- amorphous Ge10As59S31: ML-r²SCAN+rVV10 (remark: a learned potential made the glass) formation energy -0.01 eV/atom
- amorphous magnesium barium oxynitride (Ba/(Mg+Ba) = 0.05, N/(N+O) = 0.34): ML-r²SCAN+rVV10 (remark: a learned potential made the glass) formation energy -1.93 eV/atom
- amorphous Al0.44Hf0.39Ta0.17O1.865: ML-r²SCAN+rVV10 (remark: a learned potential made the glass) formation energy -3.39 eV/atom
- amorphous In0.72Ga0.2Zn0.08O1.46: ML-r²SCAN+rVV10 (remark: a learned potential made the glass) formation energy -1.81 eV/atom
- amorphous Zr0.33Ti0.26Y0.21Si0.2O1.895: ML-r²SCAN+rVV10 (remark: a learned potential made the glass) formation energy -3.49 eV/atom
- amorphous Ge89Hf11 oxide: ML-r²SCAN+rVV10 (remark: a learned potential made the glass) formation energy -1.92 eV/atom
- amorphous Si0.63K0.17Mg0.1Ge0.1O1.645: ML-r²SCAN+rVV10 (remark: a learned potential made the glass) formation energy -2.78 eV/atom
- amorphous silicon strontium aluminum oxynitride (Sr/(Si+Sr+Al) = 0.16, Al/(Si+Sr+Al) = 0.09, N/(N+O) = 0.12): ML-r²SCAN+rVV10 (remark: a learned potential made the glass) formation energy -2.81 eV/atom
- amorphous Hf0.3Sb0.28Se0.42: ML-r²SCAN+rVV10 (remark: a learned potential made the glass) formation energy -0.82 eV/atom
- amorphous Mn0.3Ge0.25Te0.04Se0.41: ML-r²SCAN+rVV10 (remark: a learned potential made the glass) formation energy -0.37 eV/atom
- amorphous Ti0.67Zr0.33O2: ML-r²SCAN+rVV10 (remark: a learned potential made the glass) formation energy -3.43 eV/atom
- amorphous Ti0.45Ta0.44Zr0.11O2.22: ML-r²SCAN+rVV10 (remark: a learned potential made the glass) formation energy -3.20 eV/atom
- amorphous Ge0.49Si0.16Te0.06Se0.29: ML-r²SCAN+rVV10 (remark: a learned potential made the glass) formation energy -0.02 eV/atom
- amorphous Ta93Fe7 oxynitride with 18% N: ML-r²SCAN+rVV10 (remark: a learned potential made the glass) formation energy -2.67 eV/atom
- amorphous Fe0.84Sn0.06B0.1: ML-r2SCAN (remark: a learned potential made the glass) formation energy 0.12 eV/atom
- amorphous Te48Ti24Ga18In10 oxide: ML-r²SCAN+rVV10 (remark: a learned potential made the glass) formation energy -1.86 eV/atom